Machine-learning estimates, not calculations

cubic TaN(100) grown on Li2CeN2(0001); surrogate r2SCAN+rVV10 (remark: this method failed a lab check: work of separation); work of separation per unit area 1.29 J m-2